* ZnIn2P2 (space group P63/mmc), (10-10) surface, from the bulk band edges: ML-r²SCAN+rVV10 ionization potential (IP) 3.95 eV
* SnFeCa₂Se₄(001) surface (space group I4̄2m), from the bulk band edges: ML-DFT-HSE06 ionization potential (IP) 5.54 eV
* ErBi₃S₆(112̄0) surface (space group R3̄), from the bulk band edges: ML-DFT-HSE06 (remark: 4f levels left out) ionization potential (IP) 5.91 eV
* LaSbS₃(001) surface (space group Pna2₁), from the bulk band edges: ML-DFT-r2SCAN ionization potential (IP) 5.27 eV
* GeSe₂(110) surface (space group P2₁/c), from the bulk band edges: ML-r²SCAN+rVV10 ionization potential (IP) 6.04 eV
* NiWO4 (space group P2/c), (010) surface, from the bulk band edges: ML-DFT-HSE06 ionization potential (IP) 7.55 eV
* Ga₂BaSb₂(011) surface (space group Pnma), from the bulk band edges: ML-r²SCAN+rVV10 ionization potential (IP) 3.45 eV
* Be2Al3BS8 (space group C2), (221) surface, from the bulk band edges: ML-r²SCAN+rVV10 ionization potential (IP) 6.78 eV
* CuAsSe2 (space group P3m1), (10-10) surface, from the bulk band edges: ML-r²SCAN+rVV10 ionization potential (IP) 4.90 eV
* C₂₈H₂₆Ni₂Br₄O₁₀(110) surface (space group P1̄), from the bulk band edges: ML-r²SCAN+rVV10 ionization potential (IP) 5.60 eV
* Al₂GaN₃(010) surface (space group Cmc2₁), from the bulk band edges: ML-DFT-HSE06 ionization potential (IP) 6.74 eV
* HfGa₂O₅(110) surface (space group Pbam), from the bulk band edges: ML-DFT-HSE06 ionization potential (IP) 8.50 eV
* HfNiSr₂O₆(100) surface (space group Fm3̄m), from the bulk band edges: ML-DFT-r2SCAN ionization potential (IP) 5.07 eV
* SiS₂(010) surface (space group Ibam), from the bulk band edges: ML-r²SCAN+rVV10 ionization potential (IP) 6.44 eV
* UCs₂O₂F₄(201̄) surface (space group C2/m), from the bulk band edges: ML-DFT-r2SCAN ionization potential (IP) 6.29 eV
* Ga₃CuO₆(111) surface (space group Ia3̄), from the bulk band edges: ML-r²SCAN+U ionization potential (IP) 7.15 eV
* Cd₂Zn₃Cl₁₀(101) surface (space group P1), from the bulk band edges: ML-DFT-HSE06 ionization potential (IP) 8.61 eV
* BiNa₃Se₃(210) surface (space group P2₁3), from the bulk band edges: ML-r²SCAN+rVV10 ionization potential (IP) 5.06 eV
* Ba₂Tl₂GeSe₅(310) surface (space group I4/m), from the bulk band edges: ML-DFT-HSE06 ionization potential (IP) 4.77 eV
* HfGaF₇(001) surface (space group Fddd), from the bulk band edges: ML-DFT-r2SCAN ionization potential (IP) 11.34 eV
* chalcopyrite AlGaP₂(101) surface, from the bulk band edges: ML-DFT-r2SCAN ionization potential (IP) 5.45 eV
* V₂Ba₂SrO₈(21̄1̄3) surface (space group R3̄), from the bulk band edges: ML-DFT-r2SCAN ionization potential (IP) 6.85 eV
* YLi₂S₃(100) surface (space group C2/m), from the bulk band edges: ML-DFT-HSE06 ionization potential (IP) 5.98 eV
* CrRbK₂Ge₃C₆N₁₀(102̄) surface (space group P2₁/c), from the bulk band edges: ML-DFT-r2SCAN ionization potential (IP) 5.04 eV
* CuHg2AlSe4 (space group I-4), (121) surface, from the bulk band edges: ML-DFT-r2SCAN ionization potential (IP) 5.34 eV
* La2Te3 (space group Pnma), (103) surface, from the bulk band edges: ML-DFT-HSE06 ionization potential (IP) 4.90 eV
* LiNO₃(101̄1) surface (space group R3̄c), from the bulk band edges: ML-DFT-HSE06 ionization potential (IP) 8.36 eV
* Rb4GeTe2P4S13 (space group I-4), (110) surface, from the bulk band edges: ML-DFT-HSE06 ionization potential (IP) 5.69 eV
* RhBa₆N₂I₃(100) surface (space group Pm3̄m), from the bulk band edges: ML-DFT-r2SCAN ionization potential (IP) 2.85 eV
* InDy₃O₆(010) surface (space group Pnnm), from the bulk band edges: ML-DFT-r2SCAN (remark: 4f levels left out) ionization potential (IP) 6.36 eV
* Mo₁₂LuGd₇O₄₈(101) surface (space group Cm), from the bulk band edges: ML-DFT-HSE06 ionization potential (IP) 8.82 eV
* La2ThO4Te (space group P4/mmm), (201) surface, from the bulk band edges: ML-DFT-HSE06 ionization potential (IP) 4.23 eV